Q: What does ML-DFT-r2SCAN give for Sr3Ge2O7 (space group Ima2)?
A: The vibrational contribution to the free energy at 50 K is 60.0 meV per atom.

Q: What does ML-r2SCAN+U give for SrFe2O4 (space group Pnma)?
A: The vibrational contribution to the free energy at 50 K is 60.0 meV per atom.

Q: What does ML-DFT-r2SCAN give for Cs3PtH5 (space group P4/mbm)?
A: The vibrational contribution to the free energy at 50 K is 101.2 meV per atom.

Task: estimate the ML-DFT-r2SCAN result for Ra3SrHf2NiPt3S10 (space group P4mm).
Answer: vibrational contribution to the free energy at 50 K 30.4 meV per atom

Task: estimate the ML-r2SCAN+rVV10 result for CrHf3Se8 (space group R-3m).
Answer: vibrational contribution to the free energy at 50 K 25.7 meV per atom

Q: What does ML-DFT-r2SCAN give for AgIn2 (space group Fm-3m)?
A: The vibrational contribution to the free energy at 50 K is 14.9 meV per atom.

Q: What does ML-r2SCAN+rVV10 give for SbTlSe2 (space group P42/m)?
A: The vibrational contribution to the free energy at 50 K is 14.4 meV per atom.

Task: estimate the ML-r2SCAN+U result for NaMnF4 (space group P21/c).
Answer: vibrational contribution to the free energy at 50 K 51.2 meV per atom

Task: estimate the ML-DFT-r2SCAN result for weberite-type cadmium pyroantimonate.
Answer: vibrational contribution to the free energy at 50 K 64.5 meV per atom

Q: What does ML-r2SCAN+U give for MgW2S5 (space group Cmcm)?
A: The vibrational contribution to the free energy at 50 K is 47.0 meV per atom.

Q: What does ML-r2SCAN+U give for Fe2PbO4 (space group I41/a)?
A: The vibrational contribution to the free energy at 50 K is 56.9 meV per atom.

Q: What does ML-DFT-r2SCAN give for PdAl (space group Pnma)?
A: The vibrational contribution to the free energy at 50 K is 36.7 meV per atom.

Task: estimate the ML-r2SCAN+U+rVV10 result for KLiPuCl5 (space group C2/c).
Answer: vibrational contribution to the free energy at 50 K 28.0 meV per atom

Task: estimate the ML-DFT-r2SCAN result for PbZnF6 (space group R-3).
Answer: vibrational contribution to the free energy at 50 K 45.4 meV per atom

Task: estimate the ML-DFT-r2SCAN result for ZrHfO4 (space group I41/a).
Answer: vibrational contribution to the free energy at 50 K 67.8 meV per atom

Q: What does ML-DFT-r2SCAN give for MgSnTiO5 (space group P212121)?
A: The vibrational contribution to the free energy at 50 K is 72.1 meV per atom.

Task: estimate the ML-DFT-r2SCAN result for SrLa2O4 (space group Pnma).
Answer: vibrational contribution to the free energy at 50 K 43.4 meV per atom

Q: What does ML-DFT-r2SCAN give for SmZnPO (space group R-3m)?
A: The vibrational contribution to the free energy at 50 K is 43.6 meV per atom.

Task: estimate the ML-DFT-r2SCAN result for B3SrO (space group Pm-3m).
Answer: vibrational contribution to the free energy at 50 K 91.1 meV per atom

Task: estimate the ML-DFT-r2SCAN result for ScPSe4 (space group I-4).
Answer: vibrational contribution to the free energy at 50 K 33.2 meV per atom

Q: What does ML-DFT-r2SCAN give for Tl2NbF6 (space group P-3m1)?
A: The vibrational contribution to the free energy at 50 K is 34.6 meV per atom.

Q: What does ML-DFT-r2SCAN give for Ag2CdSiSe4 (space group I-42m)?
A: The vibrational contribution to the free energy at 50 K is 25.3 meV per atom.

Task: estimate the ML-DFT-r2SCAN result for Ti8C5N3 (space group C2).
Answer: vibrational contribution to the free energy at 50 K 80.7 meV per atom

Task: estimate the ML-DFT-r2SCAN result for Sr2CaAl2P4 (space group C2/m).
Answer: vibrational contribution to the free energy at 50 K 40.2 meV per atom